| formula | space group | method | result |
|---|---|---|---|
| HfCu₂Ge₂ | P4̄m2 | ML-DFT-r2SCAN | elastic constant (C33) 189 GPa |
| Na₃Y(ScO₃)₂ | P2₁/c | ML-DFT-r2SCAN | distance to the next conduction band 0.10 eV |